Every entry in this file is a machine-learned estimate of what the listed functional would return, not a calculated or measured result. Some random noise has been added.

Note on PdCoO2(01-12) coated with silver(001), with 8.1 atoms of nitrogen per square nanometre at the boundary (remark: not checked against measurements): separation energy per unit area (after relaxation, impurity kept on the side that minimizes the energy) with surrogate r²SCAN is 0.0 J/m².
Evaluating the separation energy per unit area (after relaxation, impurity kept on the side that minimizes the energy) for the titanium aluminide (101)/yttrium fluoride (010) stack with 9.0 magnesium atoms per square nanometre between the layers (remark: not checked against measurements) with surrogate r²SCAN gives 0.58 J/m².
If surrogate r²SCAN is used for an overlayer of nickel monoaluminide (110) on rhenium diboride (10-10) with 3.5e14 nitrogen atoms per square centimetre at the buried interface (remark: not checked against measurements), the resulting relaxed adhesion energy (work per area to split the interface, minimized over which surface keeps the impurity) is about 3.1 J/m².
For aluminum(111) in contact with B-terminated hafnium diboride (0001) across an interface containing 3.4e14 carbon atoms per square centimetre (remark: this method has passed no lab check, and failed one on pairs that react), we find the surrogate r²SCAN+rVV10 work of adhesion (energy per area to part the interface into relaxed surfaces, leaving the impurity where the energy is lower) to be 3.10 J/m².
Question: For the cobalt(0001)/tungsten disilicide (001) interface after the addition of titanium at an areal density of 6.5 nm^-2 (remark: this method has passed no lab check, and failed one on pairs that react), what is the interfacial work of separation in surrogate r²SCAN+rVV10? Answer: 3.9 J/m².
According to surrogate r²SCAN, the work of adhesion (energy per area to part the interface into relaxed surfaces, leaving the impurity where the energy is lower) for the lead(111)/sodium chloride (001) interface after the addition of chlorine at an areal density of 2.4 nm^-2 (remark: not checked against measurements) equals 0.0 J/m².
For a system consisting of the chromium(110)/niobium monoboride (111) stack with chromium at 0.60 monolayer coverage between the layers (remark: not checked against measurements), the surrogate r²SCAN relaxed separation work (lower of the values for leaving the impurity on the film or on the substrate) is 4.60 J/m².
Turning to the interface between molybdenum(110) and dimolybdenum carbide (101) containing 1.3e15 chlorine atoms per square centimetre (remark: this method has passed no lab check, and failed one on pairs that react), the surrogate r²SCAN+rVV10 work of separation (relaxed separated slabs minus the joined interface, per unit area, with the impurity on its preferred side) amounts to about 2.4 J/m².
The surrogate r²SCAN+rVV10 result for the interfacial work of separation of rhodium(111) on lithium gallate (010) with 1.4e15 carbon atoms per square centimetre trapped beneath the film (remark: this method failed a lab check: a work of adhesion's change between two substrates) is 1.1 J/m².
Note that the surrogate r²SCAN+rVV10 relaxed film-substrate work of separation for dititanium nitride (111) covered first with carbon at a coverage of 1.21 ML and then with magnesium(0001) (remark: this method has passed no lab check, and failed one on pairs that react) is 2.1 J/m².
This section concerns nickel monoaluminide (110)/Sc-terminated scandium diboride (11-21) with chlorine at 7.2 atoms per nm² between film and substrate (remark: this method has passed no lab check, and failed one on pairs that react), whose relaxed separation work (lower of the values for leaving the impurity on the film or on the substrate) in surrogate r²SCAN+rVV10 is about 0.42 J/m².
The table lists the surrogate r²SCAN+rVV10 relaxed work of separation for CuPd(110) on tetragonal zirconia-structured hafnium oxide (101) with a sheet density of 5.6e14 oxygen atoms per cm² trapped beneath the film (remark: this method failed a lab check: a work of adhesion's change between two substrates) as 1.3 J/m².
Property: relaxed work of separation; system: titanium nitride (001) bonded to rutile-structured titanium dioxide (100) with fluorine impurities at 9.9e14 cm⁻² in between (remark: not checked against measurements); surrogate r²SCAN value: about 0.5 J/m².
Surrogate r²SCAN+rVV10 | the interface between CuAu(101) and molybdenum dioxide (-101) containing 8.3 aluminum atoms per square nanometre (remark: this method has passed no lab check, and failed one on pairs that react) | relaxed work of separation (cost per unit area of detaching the film, with the impurity on the more favourable face) | 2.11 J/m²
Applied to the tungsten(110)/Hf-terminated hafnium diboride (0001) interface with 3.5e14 chromium atoms per square centimetre (remark: not checked against measurements), surrogate r²SCAN gives the work of separation after relaxation as about 3.9 J/m².
